Crystal & Symmetry & System & Functional & Remark & Result \\
\hline
melt-quenched amorphous Ge16Si45Te39 (at.%) & - & - & ML-r²SCAN & a learned potential made the glass & static relative permittivity εr 15.7 \\
orthorhombic Na2CuSbF7 & Pnma & - & ML-r2SCAN+U & - & effective mass of a hole (m*h) 8.1 m₀ \\
cubic Cr4C3 & Pm-3m & (100) slab & ML-r²SCAN & - & WF 4.29 eV \\
monoclinic PrGa3(BO3)4 & C2/c & - & ML-r²SCAN & - & shear modulus 70 GPa \\
C8H6FAsO & P21 & - & ML-r2SCAN+rVV10 & - & effective mass of a hole (m*h) 6.2 m₀ \\
NbRh deposited on 4H-SiC(0001) & - & - & ML-r2SCAN with HSE06 band edges & this method failed a lab check & barrier height ΦBn 1.15 eV \\
orthorhombic C14H8Br2O2 & P2_12_12 & at 300 K & ML-r²SCAN & - & kL (no isotope scattering) 1.41 W/(m K) \\
ZrIrS4 bilayer & - & - & ML-r2SCAN+rVV10 & this method failed a lab check & separation work 0.348 J/m² \\